Estimated by a model fitted to DFT

According to ML-predicted HSE06, a Ti_B substitution paired with interstitial hydrogen in bulk hexagonal BN (remark: shallow levels aren't counted) has a 0/-1 level relative to the VBM of 4.66 eV. At the ML-HSE06 level, the Be_Si-Na_Si complex in alpha-quartz SiO2 (P3221) (remark: shallow levels aren't counted) shows a transition level above valence band (-1/-2) of 3.62 eV. At the estimated HSE06 level, a missing Mo atom beside a Fe_Mo substitution in bulk 2H-MoS2 (remark: shallow levels aren't counted) shows a (-1/-2) level measured from the valence band maximum of 0.82 eV. At the ML-HSE06 level, a complex of C replacing an O atom and Sc in place of one Al atom in alpha-Al2O3 (R-3c) (remark: shallow levels aren't counted) shows a location of ε(+4/+3) above the valence band edge of 1.57 eV.